Estimates, from a fitted model

For each compound: ML-estimated band gap energy [eV]; ML-estimated dielectric constant; ML-estimated total thermal conductivity [W/(m K)]
Ga1.84Sb0.16Se0.3, 0.88, 23.3, 8.6
NaSbP1.92As0.08S6, 2.41, 14.6, 1.01
CsEuPtO4, 1.94, 12.4, 2.92
CaSc3Zn3In5O16, 3.86, 15.4, 4.98
Ga3As2Sb, 0.88, 14.3, 12.4
FeN1.96O0.04, 1.22, 17.8, 34.6
KGePS4, 2.79, 9.6, 1.30
K2SrGeS4, 3.76, 9.3, 1.32